## Mo(110) on C(110) (diamond structure)
ML-r2SCAN+rVV10 with HSE06 band edges results
electron barrier: 4.14 eV

## LaCeH2Se2 (P-6m2)
ML-r2SCAN meta-GGA results
bulk modulus: 73 GPa